Rough figures, taken from calculations and perturbed at random

Within approximate HSE06, the La_Zr-La_Zr complex in monoclinic ZrO2 (remark: the host may rearrange around La_Zr–La_Zr(+2); the host may rearrange around La_Zr(+1)) is found to have a binding energy of the complex formed via La_Zr(+1) + La_Zr(+1) → La_Zr–La_Zr(+2) of 0.66 eV. Within approximate HSE06, the nearest-neighbour pair of Zr at a site normally held by Hf and La at a site normally held by Hf in polar orthorhombic HfO2 is found to have a binding energy (positive if they attract) (La_Hf(-1) + Zr_Hf(0) → La_Hf–Zr_Hf(-1)) of -0.14 eV. A complex of the La_Al substitutional defect and La at a site normally held by Al at nearest-neighbour separation in alpha-Al2O3 was studied in approximate HSE06, where its binding energy associated with La_Al(0) + La_Al(0) → La_Al–La_Al(0) equals 0.31 eV. A complex of carbon substituting for oxygen and germanium replacing a gallium atom in beta-Ga2O3 (C2/m) was studied in approximate HSE06 (remark: C_O–Ge_Ga(+5) may not be converged; the host may rearrange around C_O–Ge_Ga(+5)), where its pair binding energy at total charge +5 equals -1.42 eV. A complex of substitutional Si on the C site and the C monovacancy at nearest-neighbour separation in 4H-SiC was studied in approximate HSE06 (remark: Si_C–v_C can rearrange into a lower defect), where its binding energy with pair and constituents neutral equals 0.97 eV. Within approximate HSE06, Be on Ga's site next to Zn on Ga's site in wurtzite GaN (remark: the host may rearrange around Be_Ga–Zn_Ga(+1)) is found to have a complex binding energy for total charge +1 of 1.07 eV. Within approximate HSE06, substitutional Ta on the Hf site and the Al-on-Zr substitution side by side in HfZrO4 (Pc) (an ordered alloy) is found to have an energy released by the reaction Al_Zr(-1) + Ta_Hf(0) → Al_Zr–Ta_Hf(-1) of -0.3 eV. A complex of nitrogen on the phosphorus site and a vacant gallium site in zinc-blende GaP (F-43m) was studied in approximate HSE06 (remark: N_P–v_Ga can rearrange into a lower defect; v_Ga can rearrange into a lower defect), where its binding energy at E_F = the valence band's top equals -0.25 eV.